Estimates, from a fitted model

# ML-estimated direct gap [eV]; ML-estimated melting point [kelvin]
AlCdW2O8 = 4.5 1520
Rb2AgBi(IBr2)2 (space group Fm-3m) = 2.4 784
orthorhombic SbSeF (space group No. 62) = 2.4 701
Al0.18Ga1.82O3 = 5.3 1870
As0.06Ge0.94S2 = 3.2 1000
TbPdO3 (space group Pnma) = 1.5 1813
orthorhombic AgHoEuSe3 (space group No. 62) = 1.7 1488
In0.97Ga0.03P = 1.6 1269
SrNaN = 1.8 1149
NiPAs0.3Se2.7 = 1.3 967
YCdSbTe3 = 1.0 1182
ErSeCl = 3.8 1556
Al2Tl2SeS3 = 2.3 1114
BiNd2Ba2SbO9 = 3.9 1840
Zn2SrP2H4O10 = 6.5 1024
SnRbTe9As7 = 0.64 721
ZnH2 = 5.0 417
ordered Ba0.5Ca1.5Ge = 0.8 1525
DyH3S3 = 3.2 782
La1.68Bi0.32S3 = 2.0 1726
Mg2GdF7 = 9.3 1284
O2S2SnZn2 = 3.0 1369
ZrNCl0.98Br0.02 = 3.3 1596
Ag7N2BrO2 = 1.4 896
AgIn0.6Ga0.4Te2 = 1.0 1012
RbGeAs = 0.9 920
Tl4Sb6Se5S6 = 1.4 753
TiBaN2 = 1.8 1951
Pb0.21Sr0.79Ti0.995Mn0.005O3 = 3.5 1904
AgIn0.94Sn0.06O2 = 2.9 1557
Ag0.14Co0.86O = 1.9 1552
In1.96Cr0.04Te3 = 1.1 936